compound & space group & method & volume-normalised absorption cross-section of a small spherical particle in water over 400–700 nm [μm²/μm³] \\
\hline
Mg-Pd-Pt compound MgPdPt4 & P2_1/m & ML-r²SCAN & 14.6 \\